Estimates for ideal, clean interfaces

Sb$_2$S$_3$(100)/HfSe$_3$(101) interface; ML-r²SCAN+rVV10; work of interfacial separation: 0.4 J/m^2
BaAg$_2$(011)/Cu$_2$GeTe$_3$(121) interface; ML-r²SCAN+rVV10; work of interfacial separation: 1.7 J/m^2
FeAl$_6$(100)/WSe$_2$(0001) interface; ML-r²SCAN+rVV10 (remark: this method failed a lab check: work of separation); work of interfacial separation: 0.5 J/m^2
YCo$_5$(0001)/CuPN$_2$(100) interface; ML-r²SCAN+rVV10 (remark: this method failed a lab check: work of separation); work of interfacial separation: 3.4 J/m^2
Y$_2$C(0001)/Nb$_3$Sn(110) interface; ML-r²SCAN+rVV10; work of interfacial separation: 2.5 J/m^2
PtSi(100)/NbIr(101) interface; ML-r²SCAN+rVV10; work of interfacial separation: 3.7 J/m^2
Fm-3m LaH2(111) on P-3m1 SrMg2Bi2(0001); ML-r²SCAN+rVV10 (remark: this method failed a lab check: work of separation); work of interfacial separation: 1 J/m^2
TmMg(100)/RbF(100) interface; ML-r²SCAN+rVV10 (remark: this method failed a lab check: work of separation); work of interfacial separation: 0.6 J/m^2